ML estimates (not first-principles results).

[ML-RPBE] ZrBe2Si2 in I4/mmm, (001) surface: energy of nitrogen adsorption with the revised Perdew–Burke–Ernzerhof (RPBE) functional = -0.6 eV